Machine-learning estimates, not calculations

[ML-predicted HSE06] Hf0.5Zr0.5O2 in hafnia's polar orthorhombic form, with Hf and Zr in alternate (001) planes, Li on Hf's site next to interstitial Cu: binding energy at E_F = the conduction band's bottom = 0.3 eV
[ML-predicted HSE06] bixbyite In2O3 [Ia-3], Br_O-Ge_In complex: energy gain upon Br_O(+1) + Ge_In(+1) → Br_O–Ge_In(+2) = -0.22 eV
[estimated HSE06] MgO [Fm-3m], rhenium atom occupying a magnesium site paired with sulfur in place of one oxygen atom: pair binding energy at total charge +2 = 0.42 eV
[surrogate HSE06] hexagonal La2O3, single Y atom replacing La immediately neighbouring the B_La substitutional defect: binding energy (positive if they attract) (Fermi level at mid-gap) = 0.22 eV
[ML-estimated HSE06] monoclinic ZrO2 [P21/c], As_Zr-S_O complex: pair binding energy for a Fermi level at the conduction band's bottom = 1.02 eV
[surrogate HSE06] Cu2O [Pn-3m], Ti on Cu's site next to Y on Cu's site: association energy for Ti_Cu(+1) + Y_Cu(0) → Ti_Cu–Y_Cu(+1) = 0.36 eV
[ML-estimated HSE06] hexagonal BN, complex of boron substituting for nitrogen and gallium on the boron site: energy lowering upon pairing, B_N(+1) + Ga_B(0) → B_N–Ga_B(+1) = 1.68 eV
[ML-estimated HSE06] zircon, ZrSiO4, F_O-Na_Zr pair: binding energy of the complex formed via F_O(+1) + Na_Zr(0) → F_O–Na_Zr(+1) = 0.87 eV